Cs6Sr intermetallic (#166) by ML-r²SCAN => ħω_p 2.21 eV
LaNiCuZn intermetallic (#160) by ML-r²SCAN => ħω_p 4.61 eV